Estimated by a model fitted to DFT

## polar orthorhombic HfO2, extra, interstitial Fe atom beside a Sr_Hf substitution
surrogate HSE06 results
binding energy (positive if they attract) (Sr_Hf(-2) + Fe_i(-2) → Sr_Hf–Fe_i(-4)): -0.07 eV

## SiC (P63mc), Sc migration by the vacancy mechanism, 4H, on Si's site, paired with a vacancy of Si, charge +1
ML-predicted r2SCAN results
migration enthalpy: 4.75 eV